{"compound": "Mg2Ta2Ir3", "space_group": "R-3m", "method": "ML-DFT (r2SCAN)", "spectral reflectance R(λ) at 650 nm [%]": 47.9}
{"compound": "Ba7Ca14Si7IrRuO12", "space_group": "P2/m", "method": "ML-r2SCAN+rVV10", "spectral reflectance R(λ) at 650 nm [%]": 30.2}
{"compound": "Zr6TiS2", "space_group": "No. 189", "method": "ML-DFT (r2SCAN)", "spectral reflectance R(λ) at 650 nm [%]": 60.2}
{"compound": "Rh2TiGa", "space_group": "No. 225", "method": "ML-DFT (r2SCAN)", "spectral reflectance R(λ) at 650 nm [%]": 46.8}
{"compound": "Ba2La3Se6", "space_group": "C2/m", "method": "ML-r2SCAN+rVV10", "spectral reflectance R(λ) at 650 nm [%]": 13.8}
{"compound": "HfLa3", "space_group": "No. 44", "method": "ML-DFT (r2SCAN)", "spectral reflectance R(λ) at 650 nm [%]": 67.0}
{"compound": "SrKGa2Sb2", "space_group": "No. 164", "method": "ML-r2SCAN+rVV10", "spectral reflectance R(λ) at 650 nm [%]": 37.3}
{"compound": "Ti15Nb2AlIr10Pt4", "space_group": "I4/mmm", "method": "ML-DFT (r2SCAN)", "spectral reflectance R(λ) at 650 nm [%]": 57.4}
{"compound": "LaYSc2Co", "space_group": "No. 139", "method": "ML-DFT (r2SCAN)", "spectral reflectance R(λ) at 650 nm [%]": 54.0}
{"compound": "Ni3Zn2Al2", "space_group": "No. 160", "method": "ML-DFT (r2SCAN)", "spectral reflectance R(λ) at 650 nm [%]": 65.0}
{"compound": "Li3Ga2", "space_group": "No. 166", "method": "ML-DFT (r2SCAN)", "spectral reflectance R(λ) at 650 nm [%]": 39.7}
{"compound": "zirconium carbosulfide", "space_group": "No. 201", "method": "ML-DFT (r2SCAN)", "spectral reflectance R(λ) at 650 nm [%]": 47.4}
{"compound": "PmGa3", "space_group": "No. 63", "method": "ML-DFT (r2SCAN)", "spectral reflectance R(λ) at 650 nm [%]": 62.6}
{"compound": "Zr2OsIn", "space_group": "No. 123", "method": "ML-DFT (r2SCAN)", "spectral reflectance R(λ) at 650 nm [%]": 55.1}
{"compound": "AgAuCuZn", "space_group": "No. 216", "method": "ML-DFT (r2SCAN)", "spectral reflectance R(λ) at 650 nm [%]": 93.0}
{"compound": "MoSr4Pt", "space_group": "No. 10", "method": "ML-DFT (r2SCAN)", "spectral reflectance R(λ) at 650 nm [%]": 52.0}
{"compound": "LaSm2PdO", "space_group": "P4/mmm", "method": "ML-DFT (r2SCAN)", "spectral reflectance R(λ) at 650 nm [%]": 57.0}
{"compound": "Ti2W3Ni", "space_group": "No. 123", "method": "ML-DFT (r2SCAN)", "spectral reflectance R(λ) at 650 nm [%]": 61.8}
{"compound": "MnAuNbS4", "space_group": "No. 164", "method": "ML-r2SCAN+rVV10", "spectral reflectance R(λ) at 650 nm [%]": 38.4}
{"compound": "TaV6Mo5", "space_group": "Cmmm", "method": "ML-DFT (r2SCAN)", "spectral reflectance R(λ) at 650 nm [%]": 59.8}
{"compound": "Cd2SbTe", "space_group": "No. 15", "method": "ML-r2SCAN+rVV10", "spectral reflectance R(λ) at 650 nm [%]": 40.9}
{"compound": "YMg2Pd5", "space_group": "No. 139", "method": "ML-DFT (r2SCAN)", "spectral reflectance R(λ) at 650 nm [%]": 50.2}
{"compound": "PdLaAu4", "space_group": "No. 191", "method": "ML-DFT (r2SCAN)", "spectral reflectance R(λ) at 650 nm [%]": 53.7}
{"compound": "GdAuAl4P2", "space_group": "No. 166", "method": "ML-DFT (r2SCAN)", "spectral reflectance R(λ) at 650 nm [%]": 41.7}
{"compound": "MoTi4Au3", "space_group": "No. 123", "method": "ML-DFT (r2SCAN)", "spectral reflectance R(λ) at 650 nm [%]": 55.1}
{"compound": "V2WOsC3", "space_group": "No. 8", "method": "ML-DFT (r2SCAN)", "spectral reflectance R(λ) at 650 nm [%]": 56.5}
{"compound": "Sc2Be6Fe4Rh15O3", "space_group": "No. 164", "method": "ML-DFT (r2SCAN)", "spectral reflectance R(λ) at 650 nm [%]": 57.8}
{"compound": "Ag2Ga8Au", "space_group": "No. 12", "method": "ML-DFT (r2SCAN)", "spectral reflectance R(λ) at 650 nm [%]": 75.9}
{"compound": "CaAl3Sn", "space_group": "Cmcm", "method": "ML-DFT (r2SCAN)", "spectral reflectance R(λ) at 650 nm [%]": 60.2}
{"compound": "Y5Pd2Ca", "space_group": "I4/mcm", "method": "ML-DFT (r2SCAN)", "spectral reflectance R(λ) at 650 nm [%]": 60.7}
{"compound": "La2Rh2CuSb3", "space_group": "No. 38", "method": "ML-DFT (r2SCAN)", "spectral reflectance R(λ) at 650 nm [%]": 47.6}
{"compound": "SrLa4Nd2Al13Pt", "space_group": "No. 156", "method": "ML-DFT (r2SCAN)", "spectral reflectance R(λ) at 650 nm [%]": 58.8}